Surrogate-model predictions for possibly hypothetical materials (not simulated directly).

At the ML-r²SCAN+rVV10 level, the (0 0 1) facet of tellurium disulfide (C2/m) (from the bulk band edges) shows an ionization potential (IP) of 5.31 eV.
According to ML-HSE06, the (0 0 1) facet of K<sub>4</sub>Rb<sub>2</sub>ZnSn<sub>3</sub>Hg<sub>2</sub>Te<sub>12</sub> (I-42m) (from the bulk band edges) has an ionization potential (IP) of 4.97 eV.
According to ML-r²SCAN+rVV10, the (0 1 1) facet of BaAu<sub>2</sub>SnS<sub>4</sub> (C222<sub>1</sub>) (from the bulk band edges) has an ionization potential (IP) of 5.47 eV.
According to ML-r²SCAN+U, the (10-14) facet of SrGe(SeO<sub>4</sub>)<sub>2</sub> (R-3) (from the bulk band edges) has an ionization potential (IP) of 7.81 eV.